Throughout this document, values are a machine-learned model's estimates of what the named functional would produce, not calculations or measurements. Some random noise has been added.

At the ML-HSE06 level, the pair binding energy for the Cr-on-Mg substitution paired with the N interstitial at nearest-neighbour distance in rock-salt MgO (remark: all defects neutral) is about 5.53 eV.
For a substitutional Bi atom at the junction of amorphous SiO1.22N0.52 and SiGe(001) (remark: an idealized interface; a learned potential made the glass), the segregation energy at the ML-r2SCAN level of theory is about -1.00 eV.
ML-r2SCAN puts the best-site segregation energy for a substitutional Sn atom sitting between the GdSi2 (ThSi2 type) film and the Si(001) surface (remark: an idealized interface) at -0.5 eV.
For an interstitial W atom at the interface of YGe on Si(110) (remark: an idealized interface), the ML-r2SCAN dopant segregation energy is -2.9 eV.
Density functional theory with ML-r2SCAN puts the relaxed work of separation (cost per unit area of detaching the film, with the impurity on the more favourable face) for Sn(100) bonded to Ta-ended aluminium diboride-type TaB2(0001) with Ti at a coverage of 0.60 ML in between (remark: not checked against measurements) at 3.1 J/m2.
If you need the pair binding energy (neutral charge states, negative if unbound) for BN (P63/mmc) with F at an interstitial site sitting right next to substitutional Y on the B site, ML-HSE06 gives 1.9 eV.
Checked the ML-HSE06 binding energy (neutral pair relative to its separate neutral parts, positive if bound) for Si with Pd occupying one Si site sitting right next to the Ga-on-Si substitution and got 0.5 eV.
ML-r2SCAN predicts the relaxed separation work (lower of the values for leaving the impurity on the film or on the substrate) for Ir(001)/Pd2Si(10-11) (Fe2P structure) with 0.94 ML of O between film and substrate (remark: not checked against measurements) to be 1.51 J/m2.
Entry for a single Sb atom replacing Si in the interfacial region of Ga (α-gallium)/Si(001) (remark: an idealized interface): ML-r2SCAN interface segregation energy (referenced to the dopant inside the semiconductor, negative if the best interface site attracts it) = about -1.4 eV.
Q: What is the ML-HSE06 trapping energy (energy released when the neutral cluster binds one more neutral interstitial) for a monovacancy with three N substituted in its first shell in Si (Fd-3m) after capturing an interstitial Mo atom? A: 1.1 eV.
In this work, the neutral-pair binding energy for the nearest-neighbour configuration of the Cd_Zn substitutional defect and an extra Cl atom between lattice sites in ZnS at the ML-HSE06 level is about 0.9 eV.
Here the interfacial dopant segregation energy for Pt on Si(111) with substitutional Be at the interface (remark: an idealized interface) is given by ML-r2SCAN as -2.0 eV.
Within ML-HSE06, the binding energy (neutral pair relative to its separate neutral parts, positive if bound) for In at a site normally held by Si and a single As atom replacing C side by side in 4H-SiC comes to about 2.3 eV.
Estimated relaxed work of separation (impurity left on the energetically preferred surface) for IrO2(110) (rutile structure) coated with Pt(111), with 3.8 atoms of F per square nanometre at the boundary (remark: this method has passed no lab check, and failed one on pairs that react) (ML-r2SCAN+rVV10): about 1.3 J/m2.
ML-HSE06 predicts the neutral-state binding energy for a defect pair in Sc2O3 with an extra Ag atom between lattice sites next to one C atom in an interstitial position to be 3.38 eV.
